Estimates for ideal, clean interfaces

crystal	functional	interface separation energy [J/m^2]
Im-3m K(111) on P63/mmc Dy(10-11)	ML-estimated r²SCAN+rVV10	0.6